A fitted model's guesses for materials that may not exist.

monoclinic C9H14N2O2 in P2_1 / ML-r2SCAN+rVV10 / electron band mass 6 m₀
Ca3HfTa4O15 in P4/mbm / ML-r2SCAN+rVV10, without spin-orbit coupling, over all directions / electron band mass 0.9 m₀
cubic Cs2AgTbBr6 in Fm-3m / ML-r2SCAN+rVV10 / electron band mass 0.5 m₀
triclinic K2Ba2Gd2Y2O9 in P1 / ML-DFT-r2SCAN / electron band mass 0.8 m₀